Estimates for ideal, clean interfaces

We ran ML-r²SCAN+rVV10 on a tetragonal TaNi2 (112)/tetragonal CuInTe2 (001) junction (remark: this method failed a lab check: work of separation) and found that its ideal work of separation (W_sep) is 3.1 J m⁻².
When a tetragonal InBi (001)/cubic ZrC (100) junction is calculated with ML-r²SCAN+rVV10, the ideal work of separation (W_sep) is 0.79 J m⁻².
We ran ML-r²SCAN+rVV10 on a cubic Cr (110)/trigonal CaO2H2 (0001) junction (remark: this method failed a lab check: work of separation) and found that its ideal work of separation (W_sep) is 0.47 J m⁻².
When a cubic Rb2S (110)/tetragonal HfSiO4 (101) junction is calculated with ML-r²SCAN+rVV10, the ideal work of separation (W_sep) is 1.18 J m⁻².
We ran ML-r²SCAN+rVV10 on a cubic Ir2P (111)/orthorhombic Mo2C (111) junction and found that its ideal work of separation (W_sep) is 4.16 J m⁻².
When a tetragonal RbN3 (112)/orthorhombic PdSe2 (001) junction is calculated with ML-r²SCAN+rVV10, the ideal work of separation (W_sep) is 0.31 J m⁻².
When a tetragonal Nb5Se4 (110)/cubic K (110) junction is calculated with ML-r²SCAN+rVV10, the ideal work of separation (W_sep) is 0.63 J m⁻².
When P-6m2 WC(10-10) on I4/mmm Pt2Si(100) is calculated with ML-r²SCAN+rVV10, the ideal work of separation (W_sep) is 3.45 J m⁻².
When a trigonal NiTe2 (0001)/monoclinic TaS3 (10-1) junction is calculated with ML-r²SCAN+rVV10, the ideal work of separation (W_sep) is 0.27 J m⁻².
When a tetragonal AgGaTe2 (110)/cubic Cs2GeF6 (110) junction is calculated with ML-r²SCAN+rVV10, the ideal work of separation (W_sep) is 0.22 J m⁻².
When Fm-3m Ag(100) on Pnnm CaBr2(010) is calculated with ML-r²SCAN+rVV10 (remark: this method failed a lab check: work of separation), the ideal work of separation (W_sep) is 0.4 J m⁻².
When a cubic BeSe (110)/cubic GaSb (110) junction is calculated with ML-r²SCAN+rVV10, the ideal work of separation (W_sep) is 0.21 J m⁻².